Formula  Method  Remark  Vth shift [V]
amorphous SiO2/HfO2 with an oxide layer of 75% Al and 25% Li  ML-r²SCAN  a learned potential made the glass; this method failed a lab check; the HfO2 is largely crystalline  -0.293
a-SiO2/a-HfO2 (oxide layer: 75% P + 25% Ta)  ML-r²SCAN  a learned potential made the glass; this method failed a lab check; the HfO2 is largely crystalline  -0.524
amorphous SiO2/HfO2 with an oxide layer of 50% Pm and 50% Ta  ML-r²SCAN  a learned potential made the glass; this method failed a lab check; the HfO2 is largely crystalline  -0.279
a-SiO2/a-HfO2 (oxide layer: 50% Sc + 50% In)  ML-r²SCAN  a learned potential made the glass; this method failed a lab check; the HfO2 is largely crystalline  -0.118
amorphous SiO2/HfO2 with an oxide layer of Mo, at 10.9×10¹⁴ cations/cm²  ML-r²SCAN  a learned potential made the glass; this method failed a lab check; the HfO2 is largely crystalline  -0.245
a-SiO2/a-HfO2 (oxide layer: 75% Nb + 25% Ce)  ML-r²SCAN  a learned potential made the glass; this method failed a lab check; the HfO2 is largely crystalline  -0.384
a-SiO2/a-HfO2 (oxide layer: 75% La + 25% Ta)  ML-r²SCAN  a learned potential made the glass; this method failed a lab check; the HfO2 is largely crystalline  -0.501
a-SiO2/a-HfO2 (oxide layer: 75% Pm + 25% Nb)  ML-r²SCAN  a learned potential made the glass; this method failed a lab check; the HfO2 is largely crystalline  -0.404
a-SiO2/a-HfO2 (oxide layer: 75% Dy + 25% Te)  ML-r²SCAN  a learned potential made the glass; this method failed a lab check; the HfO2 is largely crystalline  -0.418
a-SiO2/a-HfO2 (oxide layer: 50% Be + 50% Pm)  ML-r²SCAN  a learned potential made the glass; this method failed a lab check; the HfO2 is largely crystalline  -0.291
a-SiO2/a-HfO2 (oxide layer: 75% Cs + 25% Mg)  ML-r²SCAN  a learned potential made the glass; this method failed a lab check; the HfO2 is largely crystalline  -1.871
a-SiO2/a-HfO2 (oxide layer: 75% Cs + 25% Ti)  ML-r²SCAN  a learned potential made the glass; this method failed a lab check; the HfO2 is largely crystalline  -1.722
a-SiO2/a-HfO2 (oxide layer: 50% Al + 50% Yb)  ML-r²SCAN  a learned potential made the glass; this method failed a lab check; the HfO2 is largely crystalline  -0.084
amorphous SiO2/HfO2 with an oxide layer of 50% Li and 50% V  ML-r²SCAN  a learned potential made the glass; this method failed a lab check; the HfO2 is largely crystalline  -0.723
a-SiO2/a-HfO2 (oxide layer: 75% In + 25% Nb)  ML-r²SCAN  a learned potential made the glass; this method failed a lab check; the HfO2 is largely crystalline  -0.121
a-SiO2/a-HfO2 (oxide layer: 75% Ta + 25% Pm)  ML-r²SCAN  a learned potential made the glass; this method failed a lab check; the HfO2 is largely crystalline  -0.214
a-SiO2/a-HfO2 (oxide layer: 50% Dy + 50% Na)  ML-r²SCAN  a learned potential made the glass; this method failed a lab check; the HfO2 is largely crystalline  -1.079
a-SiO2/a-HfO2 (oxide layer: 75% Ti + 25% W)  ML-r²SCAN  a learned potential made the glass; this method failed a lab check; the HfO2 is largely crystalline  -0.150
a-SiO2/a-HfO2 (oxide layer: 75% U + 25% Li)  ML-r²SCAN  a learned potential made the glass; this method failed a lab check; the HfO2 is largely crystalline  -0.427
a-SiO2/a-HfO2 (oxide layer: 50% Ca + 50% Lu)  ML-r²SCAN  a learned potential made the glass; this method failed a lab check; the HfO2 is largely crystalline  -0.593
a-SiO2/a-HfO2 (oxide layer: 50% Ba + 50% In)  ML-r²SCAN  a learned potential made the glass; this method failed a lab check; the HfO2 is largely crystalline  -0.909
a-SiO2/a-HfO2 (oxide layer: 75% Al + 25% Gd)  ML-r²SCAN  a learned potential made the glass; this method failed a lab check; the HfO2 is largely crystalline  -0.046
amorphous SiO2/HfO2 with an oxide layer of 50% Be and 50% Ho  ML-r²SCAN  a learned potential made the glass; this method failed a lab check; the HfO2 is largely crystalline  -0.183
a-SiO2/a-HfO2 (oxide layer: 75% Mg + 25% In)  ML-r²SCAN  a learned potential made the glass; this method failed a lab check; the HfO2 is largely crystalline  -0.320
a-SiO2/a-HfO2 (oxide layer: 75% Li + 25% Nb)  ML-r²SCAN  a learned potential made the glass; this method failed a lab check; the HfO2 is largely crystalline  -0.805
a-SiO2/a-HfO2 (oxide layer: 50% Dy + 50% Ge)  ML-r²SCAN  a learned potential made the glass; this method failed a lab check; the HfO2 is largely crystalline  -0.199
a-SiO2/a-HfO2 (oxide layer: 75% Al + 25% Ti)  ML-r²SCAN  a learned potential made the glass; this method failed a lab check; the HfO2 is largely crystalline  0.170
amorphous SiO2/HfO2 gate stack with 3.6×10¹⁴ cations/cm² in its 50% Nd–50% U oxide dipole layer  ML-r²SCAN  a learned potential made the glass; this method failed a lab check; the HfO2 is largely crystalline  -0.281
amorphous SiO2/HfO2 gate stack with 3.6×10¹⁴ cations/cm² in its 50% Sr–50% Sn oxide dipole layer  ML-r²SCAN  a learned potential made the glass; this method failed a lab check; the HfO2 is largely crystalline  -0.636
a-SiO2/a-HfO2 (oxide layer: 75% Zr + 25% La)  ML-r²SCAN  a learned potential made the glass; this method failed a lab check; the HfO2 is largely crystalline  -0.257
amorphous SiO2/HfO2 with an oxide layer of 75% Tb and 25% B  ML-r²SCAN  a learned potential made the glass; this method failed a lab check; the HfO2 is largely crystalline  -0.330
a-SiO2/a-HfO2 (oxide layer: 75% Be + 25% Li)  ML-r²SCAN  a learned potential made the glass; this method failed a lab check; the HfO2 is largely crystalline  -0.226